Surrogate-model predictions

{"compound": "carbon", "space_group": "Fd3̄m", "system": "Cl-S pair (Clᵢ–S_C)", "method": "ML-predicted HSE06", "remark": "shallow levels aren't counted", "(1-/2-) level relative to the valence band maximum [eV]": 5.17}
{"compound": "zinc-blende ZnS", "space_group": "F4̄3m", "system": "Sr-Be pair (Sr_Zn–Be_Zn)", "method": "ML-HSE06", "remark": "shallow levels aren't counted", "(1+/0) level relative to the valence band maximum [eV]": 0.16}
{"compound": "m-hafnium oxide", "system": "vanadium interstitial paired with a Ta substitutional on Hf", "method": "ML-estimated HSE06", "remark": "shallow levels aren't counted", "(2+/1+) level relative to the valence band maximum [eV]": 3.65}
{"compound": "wurtzite gallium nitride", "space_group": "P6₃mc", "system": "Ni-C pair (Niᵢ–C_Ga)", "method": "ML-estimated HSE06", "remark": "shallow levels aren't counted", "(3+/2+) level relative to the valence band maximum [eV]": 0.41}
{"compound": "zinc-blende AlAs", "space_group": "F-43m", "system": "vacancy of Al next to interstitial Na", "method": "ML-HSE06", "remark": "shallow levels aren't counted", "(1-/2-) level relative to the valence band maximum [eV]": 0.81}
{"compound": "silicon-I", "system": "Mn-Cl pair (Mnᵢ–Clᵢ)", "method": "ML-predicted HSE06", "remark": "shallow levels aren't counted", "(1+/0) level relative to the valence band maximum [eV]": 0.75}
{"compound": "α-quartz silica", "space_group": "P3₂21", "system": "Cr-Li pair (Crᵢ–Li_Si)", "method": "surrogate HSE06", "remark": "shallow levels aren't counted", "(2+/1+) level relative to the valence band maximum [eV]": 0.29}
{"compound": "bixbyite indium oxide", "system": "Si-Be pair (Si_In–Be_In)", "method": "ML-HSE06", "remark": "shallow levels aren't counted", "(1+/0) level relative to the valence band maximum [eV]": 1.22}
{"compound": "rutile germanium dioxide", "space_group": "P4₂/mnm", "system": "Li-vacancy pair (Liᵢ–v_Ge)", "method": "ML-estimated HSE06", "remark": "shallow levels aren't counted", "(1+/0) level relative to the valence band maximum [eV]": 1.06}
{"compound": "theta-Al2O3", "space_group": "C2/m", "system": "Te on O's site next to a vacancy of O", "method": "ML-predicted HSE06", "remark": "shallow levels aren't counted", "(4+/3+) level relative to the valence band maximum [eV]": 0.54}
{"compound": "zinc-blende gallium arsenide", "system": "Re-N pair (Re_Ga–N_As)", "method": "ML-HSE06", "remark": "shallow levels aren't counted", "(2+/1+) level relative to the valence band maximum [eV]": 0.07}
{"compound": "cubic yttrium oxide", "space_group": "Ia3̄", "system": "Ti-Si pair (Ti_Y–Si_Y)", "method": "ML-predicted HSE06", "remark": "shallow levels aren't counted", "(3+/2+) level relative to the valence band maximum [eV]": 0.4}
{"compound": "rhombohedral LaAlO3", "space_group": "R-3c", "system": "Re on La's site next to interstitial N", "method": "ML-HSE06", "remark": "shallow levels aren't counted", "(7+/6+) level relative to the valence band maximum [eV]": 0.14}
{"compound": "4H-SiC", "space_group": "P63mc", "system": "F on C's site next to interstitial Cu", "method": "ML-estimated HSE06", "remark": "shallow levels aren't counted", "(4+/2+) level relative to the valence band maximum [eV]": 0.16}
{"compound": "h-BN", "space_group": "P63/mmc", "system": "Mo on B's site next to interstitial Li", "method": "ML-HSE06", "remark": "shallow levels aren't counted", "(1+/0) level relative to the valence band maximum [eV]": 3.11}
{"compound": "bixbyite scandium oxide", "system": "Co-Zr pair (Coᵢ–Zr_Sc)", "method": "estimated HSE06", "remark": "shallow levels aren't counted", "(3+/2+) level relative to the valence band maximum [eV]": 2.44}